These calculated values have been blurred a little, so none is exact

* alpha-Al₂O₃ in R-3c, gallium–vacancy defect pair (Ga_Al–V_Al): approximate HSE06 (remark: Ga_Al–v_Al(+1) can rearrange into a lower defect; Ga_Al–v_Al can rearrange into a lower defect; the host may rearrange around v_Al(+1); v_Al can rearrange into a lower defect) E_b ((Ga_Al–V_Al)⁺ formed from Ga_Al⁰ + V_Al⁺, positive if bound) -0.15 eV
* monoclinic HfO₂ in P2₁/c, silicon–lithium defect pair (Si_Hf–Liᵢ): approximate HSE06 E_b (neutral pair from neutral constituents, positive if bound) 1.58 eV